Surrogate-model predictions

{"formula": "Sc2Si2O7(110) (C2/m) covered by Ti2AlC(0001) (P63/mmc)", "xc": "ML-r2SCAN+rVV10", "remark": "this method failed a lab check: work of separation", "work of separation [J/m²]": 2.04}
{"formula": "TiN(001) on top of Li2O(111)", "xc": "ML-r2SCAN+rVV10", "remark": "this method failed a lab check: a work of adhesion's change between two substrates", "work of separation [J/m²]": 0.86}
{"formula": "Tb(10-11) (P63/mmc) covered by Zr2Ni(101) (I4/mcm)", "xc": "ML-r2SCAN+rVV10", "work of separation [J/m²]": 2.7}
{"formula": "C2/m Nb2Se(001) on Pm-3m TmAu(110)", "xc": "ML-r2SCAN+rVV10", "work of separation [J/m²]": 1.82}